ML-HSE06 predicts that orthorhombic Cl6 Na1 Sr1 V1 (No. 59) has an estimated smallest valence-to-conduction band separation at the same k-point of 2.99 eV.